Machine-learning estimates, not calculations

According to ML-predicted HSE06, Re occupying one Zr site with substitutional Mg on the Zr site as its nearest neighbour in HfZrO4 (Pc) (an ordered alloy) (remark: shallow levels aren't counted) has a (-4/-5) level measured from the valence band maximum of 5.39 eV. At the ML-estimated HSE06 level, Lu substituting for C and a single Na interstitial side by side in 4H-SiC (remark: shallow levels aren't counted) shows a +2/+1 charge-state transition energy above the VBM of 1.08 eV.